Formula & Space group & Functional & Remark & Result \\
\hline
defect chalcopyrite ZnAl2Te4(100) grown on rhombohedral AlF3(01-12) & - & ML-r2SCAN+rVV10 & this method failed a lab check & W_sep 0.33 J m⁻² \\
Ni18Y7Si2 & R3m & ML-DFT (r2SCAN) & - & estimated E_gap 0.00 eV \\
LaAlxSc1−xO3 (x = 0.5)/BiGaxSc1−xO3 (x = 0.25) interface, coherently strained to (001)-oriented GdScO3 & - & an ML model of a dielectric-dependent hybrid with spin–orbit coupling & this method failed a lab check & Ev(first layer) - Ev(second layer) -1.04 eV \\
Zn2Ge2SbAs3 & C2 & ML-r2SCAN+rVV10 & - & isotopically pure average lattice thermal conductivity at 300 K (r2SCAN, BTE) 15.3 W/(m K) \\